Machine-learning estimates, not calculations

4H-SiC, In_C-Si_C complex
functional: estimated HSE06
binding energy of the pair in charge state 0: 0.31 eV